Predictions of a model fitted to DFT for possibly hypothetical materials (not calculations).

[ML-r²SCAN+rVV10] barium iodate in C2: heat of formation = -1.2 eV per atom
[ML-DFT-r2SCAN] Sr3In4Ga2 in C2/m: heat of formation = -0.6 eV per atom
[ML-DFT-r2SCAN] Sr₅Sb₂S₂ in R32: heat of formation = -1.7 eV per atom
[ML-DFT-PBEsol] Sr₃Ca₃Pd₄ in Amm2: heat of formation = -0.5 eV per atom